A machine-learned model estimated all of the following values to approximate the stated functional; they are not calculations or measurements. Some random noise has been added.

With exchange and correlation described by surrogate r2SCAN, the segregation energy (negative when the best interface site is more stable than a site inside the semiconductor) for Sn at a site normally held by Si at the interface that Si(111) forms with VGe2 (remark: an idealized interface) is about -0.6 eV.
Using surrogate r2SCAN, we find that the best-site segregation energy (interface minus semiconductor interior) for CuS2 on Si(110) with P on a host lattice site at the interface (remark: an idealized interface) is about -0.7 eV.
In the surrogate r2SCAN description of Se on the Si sublattice at the interface between Ca5Ge3 and SiGe(110) (remark: an idealized interface), the segregation energy per atom (most stable interface position minus a position inside the semiconductor) is about -2.0 eV.
In surrogate HSE06, the interstitial trapping energy (energy before capture minus energy after, neutral charge states throughout) associated with Mo at an interstitial site added to a cluster of one Te substituted next to a vacancy in germanium is 2.82 eV.
